Rough figures, taken from calculations and perturbed at random.

For a system consisting of a HfSe3/WTeSe heterobilayer (remark: this method failed a lab check: barrier for holes), the approximate r²SCAN+rVV10 with HSE06 band edges valence band offset ΔEv (positive if lower in HfSe3) is about -0.24 eV.
Here the upper bound on the 3D migration barrier for migration of the Ga_{Ta}–V_{Ta} pair in WC-type tantalum(III) nitride (P-6m2) is given by approximate r2SCAN as 4.1 eV.
Applied to selenium occupying the arsenic site at the boundary between the Al0.5Ga0.5As layer and the underlying GaAs(001) (incorporated dose: 1.56x10^14 at/cm2), approximate HSE06 gives the energy change on moving the impurity from the main interface site to the As site in the second atomic layer of Al0.5Ga0.5As as about 0.0 eV.
The valence band offset ΔEv (positive if lower in CH) for CH on GaS (remark: this method failed a lab check: barrier for holes), according to approximate r²SCAN+rVV10 with HSE06 band edges, is -1.53 eV.
What does approximate HSE06 give for the association energy (neutral pair from neutral constituents, positive = bound) of the C_{Ga}–S_{N} pair in wurtzite gallium mononitride (remark: the host may rearrange around C_Ga–S_N(0))? 1.4 eV.
This section concerns Sm2O2Se (01-11) covered by PtS (110), whose work of separation in approximate r²SCAN+rVV10 is about 0.99 J/m^2.
